compound & space group & system & method & remark & change in net magnetic moment [μ_B] \\
\hline
Ge5S6O4 & Pcca & neutral S vacancy, S-rich & ML-r²SCAN & - & 0.0 \\
Zn$_{12}$BiSb$_2$Pt$_{45}$ & P4/mmm & point defect V$_{Zn}^{×}$, Zn-rich & ML-r²SCAN & - & 0.0 \\
Bi$_2$PbO$_4$ & Pbcm & point defect V$_{O}^{×}$, O-rich & ML-r²SCAN & - & 0.0 \\
Au$_2$CdO$_4$ & Fd$\bar{3}$m & point defect V$_{Au}^{×}$, Au-rich & ML-r²SCAN & - & 1.0 \\
Hf$_3$AuCa$_{24}$O$_{32}$ & P4/mmm & point defect V$_{Au}^{×}$, Au-rich & ML-r²SCAN & - & 0.8 \\
Au$_2$Zr & I4/mmm & point defect V$_{Au}^{×}$, Au-rich & ML-r²SCAN & - & 0.0 \\
NiHf$_5$Se$_3$ & P6$_3$/mcm & point defect V$_{Hf}^{×}$, Hf-rich & ML-r²SCAN & - & 0.0 \\
V$_2$ZrSi$_4$ & I4/mmm & point defect Vac$_{Si}^{×}$, Si-rich & ML-r²SCAN & - & 0.0 \\
Tb$_2$CaO$_4$ & Pnma & point defect V$_{Tb}^{×}$, Tb-rich & ML-r²SCAN & 4f moments left out & 1.3 \\
C$_{22}$H$_{24}$N$_4$TiO$_8$ & P$\bar{1}$ & point defect V$_{H}^{×}$, H-rich & ML-r²SCAN+rVV10 & - & 1.0 \\
yttrium hypocarbide & R$\bar{3}$m & point defect V$_{Y}^{×}$, Y-rich & ML-r²SCAN+rVV10 & - & 0.3 \\
ordered Mg$_{0.5}$Zn$_{0.5}$Se & I$\bar{4}$2d & point defect V$_{Zn}^{×}$, Zn-rich & ML-r²SCAN+rVV10 & - & 1.1 \\